Neither calculated nor measured, every value below is a machine-learned model's estimate of what the named method would find. Some random noise has been added.

The short answer is that the estimated r2SCAN bulk-to-interface transfer energy (dopant energy at the best interface site minus that in the semiconductor) for Be at a site normally held by Si at the interface of Si(110) with an overlayer of Hf2Ga3 (relaxed from COD 1522706) (remark: an idealized interface) is -2.4 eV.
The neutral binding energy (referenced to the two isolated neutral defects, positive if pairing is favoured) that estimated HSE06 assigns to one N atom in place of a host O atom as a nearest neighbour of Sc at an interstitial site in θ-Al2O3 is 5.1 eV.
Estimated r2SCAN predicts the interface segregation energy (lowest-energy interface site minus semiconductor bulk site) for Ga at a site normally held by Si at the boundary between Si(001) and a film of VGe2 (CrSi2 type) (remark: an idealized interface) to be -1.0 eV.
The entry for fluorite-type CaF2(110) coated with RuAl(110), with 4.8 F atoms per square nanometre at the boundary (remark: this method failed a lab check: a work of adhesion's change between two substrates) records the estimated r2SCAN+rVV10 work of adhesion (energy per area to part the interface into relaxed surfaces, leaving the impurity where the energy is lower) as 0.8 J/m2.
System: Sr on the Si sublattice next to the Ag_Si substitutional defect in SiGe, ordered as zinc blende (the real alloy is random); functional: estimated HSE06; binding energy (energy released when two neutral defects form a neutral pair): 1.2 eV.
For the minimum segregation energy (interface minus semiconductor interior, at the most favourable site) for an interface between Mo2C (ζ-Fe2N type) and Si(110) containing one Ag atom in an interstitial position (remark: an idealized interface), the estimated r2SCAN value is -1.9 eV.
For the Cr(110)/Ti-ended Mn5Si3-type Ti5Si3(0001) junction incorporating B impurities at 2.8e14 cm⁻² (remark: this method has passed no lab check, and failed one on pairs that react), the work of separation (relaxed separated slabs minus the joined interface, per unit area, with the impurity on its preferred side) expected from estimated r2SCAN+rVV10 is 3.1 J/m2.
For the binding energy (drop in energy from two distant neutral defects to one neutral pair) of the V_Si defect with a single Ti atom replacing Si as its nearest neighbour in Si (Fd-3m), estimated HSE06 yields 2.8 eV.
In this work, the stepwise interstitial binding energy for one Cl atom in an interstitial position added to a cluster of one Sb substituted next to a vacancy in Ge (Fd-3m) (remark: all defects neutral) at the estimated HSE06 level is 2.7 eV.
Note that the estimated r2SCAN interface segregation energy for an extra F atom between lattice sites at the interface between Ta3Sn and Si(110) (remark: an idealized interface) is -0.8 eV.
This section concerns one Li atom in an interstitial position bound to a single BeV defect in Ge, whose sequential binding energy (energy with which the preformed neutral cluster holds one further neutral interstitial) in estimated HSE06 is about 2.1 eV.
The table lists the estimated HSE06 binding energy (separated minus paired, all defects neutral) for a pair of adjacent defects in monolayer WS2 comprising one Fe atom adsorbed on the sheet and substitutional C on the S site as about 3.2 eV.
If you need the best-site segregation energy for Al occupying one Si site where ZrVSi meets Si(110) (remark: an idealized interface), estimated r2SCAN gives -1.61 eV.
